Machine-learning estimates for materials that may not exist (not calculations).

BaHClF2 (P21/m)
functional: ML-r²SCAN
average electron effective mass: 0.53 m₀